Estimated by a model fitted to DFT

copper diselenide (010) on top of potassium antimonide (10-11) | surrogate r²SCAN+rVV10 (remark: this method failed a lab check: work of separation) | work per unit area to separate the interface into two free surfaces: 0.75 J/m2
Ga2AsP(001) [zincblende (100)] on top of CZTSe(001) | surrogate r²SCAN+rVV10 | work per unit area to separate the interface into two free surfaces: 1.53 J/m2
C2221 BaNb2O6(010) on P-43m Cu3VS4(110) | surrogate r²SCAN+rVV10 | work per unit area to separate the interface into two free surfaces: 0.66 J/m2
Ag3Sn(100) on top of LaMg(110) | surrogate r²SCAN+rVV10 | work per unit area to separate the interface into two free surfaces: 1.94 J/m2
TaNi3(010) on top of lithium telluride (110) | surrogate r²SCAN+rVV10 (remark: this method failed a lab check: work of separation) | work per unit area to separate the interface into two free surfaces: 1.67 J/m2
lithium bromide (110) on top of aluminum phosphide (110) | surrogate r²SCAN+rVV10 | work per unit area to separate the interface into two free surfaces: 0.86 J/m2
lutetium monosulfide (100) on top of zinc telluride (100) | surrogate r²SCAN+rVV10 (remark: this method failed a lab check: work of separation) | work per unit area to separate the interface into two free surfaces: 0.78 J/m2
CsS(101) on top of RbLuO2(10-14) | surrogate r²SCAN+rVV10 | work per unit area to separate the interface into two free surfaces: 0.36 J/m2
Sr(111) on TiAl-ended Ti3AlC(111) (antiperovskite structure) | surrogate r²SCAN+rVV10 (remark: this method has passed no lab check, and failed one on pairs that react) | reversible work per unit area to separate the interface into two free surfaces: 1.66 J/m2
potassium tetrachloropalladate(II) (001) on top of rhombohedral alumina(01-12) | surrogate r²SCAN+rVV10 | work per unit area to separate the interface into two free surfaces: 0.41 J/m2
magnesium germanium arsenide (110) on top of RbTmO2(10-11) | surrogate r²SCAN+rVV10 | work per unit area to separate the interface into two free surfaces: 0.74 J/m2
NbAu2(11-20) on top of barium chloride (001) | surrogate r²SCAN+rVV10 (remark: this method failed a lab check: work of separation) | work per unit area to separate the interface into two free surfaces: 0.83 J/m2
bcc tungsten(100) on top of LiC(101) | surrogate r²SCAN+rVV10 (remark: this method failed a lab check: work of separation) | work per unit area to separate the interface into two free surfaces: 2.85 J/m2
chromium aluminum carbide (0001) on top of titanium ditelluride (0001) | surrogate r²SCAN+rVV10 | work per unit area to separate the interface into two free surfaces: 2.08 J/m2
Zr3Te(100) on top of chromium tetraboride (101) | surrogate r²SCAN+rVV10 | work per unit area to separate the interface into two free surfaces: 3.4 J/m2
Pd(111) on SrHfO3(001) (orthorhombic perovskite structure) | surrogate r²SCAN+rVV10 (remark: this method failed a lab check: a work of adhesion's change between two substrates) | reversible work per unit area to separate the interface into two free surfaces: 1.41 J/m2